{"formula": "Ca₂Pd₂Zn", "sg": "Immm, #71", "xc": "ML-r²SCAN", "absorption of a small sphere in water (700 to 1350 nm) [μm²/μm³]": 7.3}